Learned estimates of DFT results for possibly hypothetical materials (not first-principles results).

We ran ML-r2SCAN+U on monoclinic BaBiCr2O8 (C2/m) and found that its density of states at the Fermi energy is 0.273 per eV per atom.
When tetragonal Ti5Al3 (P4/mmm) is calculated with ML-r2SCAN meta-GGA, the ν is 0.281.
We ran ML-r2SCAN meta-GGA on tetragonal CaSc6Co7Mo7 (P4_2/mmc) and found that its Fermi-level spin polarization magnitude is 0.7 %.
We ran ML-r2SCAN+rVV10 with HSE06 band edges on InS (010) covered by SiC (110) (F-43m), fit 4 and found that its conduction-band offset (SiC minus InS) is -0.37 eV.